{"compound": "Li5RuO4F2", "space_group": "Amm2", "method": "ML-r2SCAN shifted to the HSE06 gap", "maximum theoretical PV efficiency for a 0.5-micrometer-thick absorber (direct absorption only) [%]": 4.8}